Output of a DFT surrogate:

With ML-r2SCAN, we obtain for ScAu2Rh3 [P4/mmm] a mean imaginary part of the interband dielectric function from 800 to 2500 nm of 45.4.
With ML-r2SCAN, we obtain for orthorhombic Ga1 Pt2 Sr2 Y1 [#72] a ρ_0 × λ of 20.4 ×10⁻¹⁶ Ω m².
Calculations on hexagonal Mg5 O13 V3 [#176] with ML-r2SCAN yield an energy separation to the next conduction band of the same spin of 0.09 eV.
With ML-r2SCAN, we obtain for trigonal Ir1 O6 Pb1 Pt1 [#163] a magnetic ordering temperature in the mean-field approximation of 140 K.
With ML-r2SCAN+rVV10 shifted to the HSE06 gap, we obtain for monoclinic Cl4 F2 Na2 Os1 [#12] an absorption threshold for vertical transitions at α = 1 μm⁻¹ of 2.85 eV.
Calculations on rhombohedral Li1 O3 P1 [#161] with ML-r2SCAN shifted to the HSE06 gap yield a real refractive index (589 nm) of 1.56.
Calculations on tetragonal C3 Ti3 V5 [#123] with ML-r2SCAN yield a second-order elastic constant C33 of 348 GPa.
With ML-r2SCAN, we obtain for trigonal Ga1 K1 O4 Ti1 [#159] a r2SCAN band gap without spin-orbit coupling of 4.72 eV.
With ML-r2SCAN, we obtain for triclinic O12 Sc4 Ti3 [#2] (at 300 K) a phonon thermal conductivity for a grain size of 100 nm of 2.76 W m-1 K-1.
Calculations on monoclinic Al3 In1 Mg4 Te10 [#5] with ML-r2SCAN yield a vibrational free energy F_vib at T = 600 K of -192 meV per atom.
Calculations on tetragonal In2 Mg1 Zn1 [#139] with ML-r2SCAN+rVV10 yield a Young's modulus of elasticity of 30.1 GPa.
With ML-HSE06, we obtain for triclinic F19 Rh3 Sr5 [#1] a predicted minimum direct band gap of 3.75 eV.